Task: estimate the ML-r2SCAN result for the (111) surface of Pt6AlSn (Fm-3m).
Answer: surface energy 1.57 J/m²

Q: What does ML-r2SCAN+rVV10 give for Co(0001) on NiSi(210) (MnP structure) (remark: this method failed a lab check)?
A: The work of separation is 3.59 J/m².

Task: estimate the ML-HSE06 with spin–orbit coupling result for the junction between In<sub>0.75</sub>Al<sub>0.25</sub>P and Al<sub>0.5625</sub>Ga<sub>0.4375</sub>As, (001) orientation, at the in-plane lattice constant of GaAs (remark: this method failed a lab check).
Answer: electron barrier from the first layer into the second 0.16 eV

Task: estimate the ML-r2SCAN result for SrInReO<sub>6</sub> (P-31c, #163) (at a temperature of 300 K).
Answer: isotopically pure lattice thermal conductivity 3.05 W/(m K)